# Output of a DFT surrogate for materials that may not exist

When the (110) surface of Rh2Li3Ge (space group Fmmm) is calculated with ML-DFT-r2SCAN, the electron work function is 3.44 eV.
When the (111) surface of HfC (space group #62) is calculated with ML-DFT-r2SCAN, the electron work function is 3.52 eV.
When the (0001) surface of NiCuBi2 (space group #164) is calculated with ML-DFT-r2SCAN, the electron work function is 4.16 eV.
We ran ML-DFT-r2SCAN on the (101) surface of Y2MnZnN (space group #123) and found that its electron work function is 3.16 eV.